Approximate values from a learned model for materials that may not exist

With ML-r²SCAN, we obtain for tetragonal Zr$_2$Ru$_3$Al (space group P4/mmm, no. 123) an average interband contribution to Im(ε) in the 800–2500 nm range of 13.
Calculations on monoclinic Na$_2$Os$_2$(C$_2$O$_4$)F$_6$ (space group C2/c, no. 15) with ML-r²SCAN yield a Poisson's ratio ν of 0.29.
Calculations on Zr9V4Mn (space group P63/mmc) with ML-r²SCAN yield an ε$_2$^inter(0.5 eV) of 98.
With ML-r²SCAN, we obtain for rhombohedral TaMg$_3$Pd$_3$ (space group R3m, no. 160) a localised surface plasmon Q factor (−ε$_1$/ε$_2$) for 633 nm light of 0.3.
Calculations on cubic Ca$_2$FeAsO$_6$ (space group Fm-3m, no. 225) with ML-r2SCAN+U yield a mean phonon frequency of 354 cm^-1.
With ML-r2SCAN+rVV10, we obtain for SrSnSeO (space group Pmm2) a valence-band separation E$_{v1}$ − E$_{v2}$ of 1.59 eV.
Calculations on BaCu2Sb2 (space group R-3m) with ML-r²SCAN yield a bulk modulus of 57 GPa.
With ML-r2SCAN+rVV10, we obtain for rhombohedral Ba$_3$GdYSe$_6$ (space group R-3c, no. 167) an energy difference between the first and second conduction bands of 0.0 eV.
Calculations on KV2As3O13 (space group C2/c) with ML-r²SCAN yield a valence-band separation E$_{v1}$ − E$_{v2}$ of 0.00 eV.
Calculations on InGa6 (space group P4/nbm) with ML-r²SCAN yield an absorptive part ε$_2$ of the complex permittivity for 633 nm light of 36.
With ML-r²SCAN, we obtain for WZn5 (space group Cmmm) an optical dielectric constant (real part, 633 nm) of 7.
With ML-r²SCAN, we obtain for orthorhombic NbV$_5$W$_6$ (space group Immm, no. 71) a density of states at the Fermi level of 0.8 per eV per atom.
Calculations on tetragonal Ta$_8$Ir (space group I4/mmm, no. 139) with ML-r²SCAN yield a localised surface plasmon Q factor (−ε$_1$/ε$_2$) for 633 nm light of 0.2.
Calculations on monoclinic Cd$_4$SnSe$_6$ (space group Cc, no. 9) with ML-r2SCAN+rVV10 shifted to the HSE06 gap yield an optical anisotropy Δn in the long-wavelength limit of 0.023.
Calculations on hexagonal SrY$_9$BPt$_8$ (space group P-6m2, no. 187) with ML-r²SCAN yield a ΔH$_f$ (incl. SOC) of -1.1 eV atom⁻¹.
Calculations on RbPt2Te3 (space group R-3m) with ML-r2SCAN shifted to the HSE06 gap + SOC yield a 589 nm refractive index of 3.7.
Calculations on TaAu2Rh (space group P4/mmm) with ML-r²SCAN yield an elastic stiffness C66 of 67 GPa.
With ML-r²SCAN, we obtain for monoclinic PtTi$_2$O$_6$ (space group C2/m, no. 12) (T/K = 300) a κ$_{lat}$ (c axis) of 15 W/(m·K).
With ML-r²SCAN, we obtain for orthorhombic HfZrZn$_{17}$ (space group Pmmm, no. 47) a density ρ of 8.1 g/cm^3.
With ML-r2SCAN+rVV10 shifted to the HSE06 gap, we obtain for monoclinic YAgTeS (space group P2$_1$, no. 4) a birefringence at a wavelength of 589 nm of 0.22.
Calculations on trigonal Ra$_3$SrZn$_2$O$_6$ (space group P-3m1, no. 164) with ML-HSE yield a predicted minimum vertical band gap in the presence of SOC of 3.4 eV.
With ML-r²SCAN, we obtain for Sc4BaSb2Se (space group P2/m) an ε$_2$^inter(1.25 eV) of 10.
Calculations on amorphous Si64W36 oxide with ML-r2SCAN+rVV10 (remark: a learned potential made the glass) yield an average coordination number of the cations of 4.4.
With ML-r²SCAN, we obtain for monoclinic Hf$_2$Bi (space group C2/m, no. 12) a cell volume per atom of 24 Å3/atom.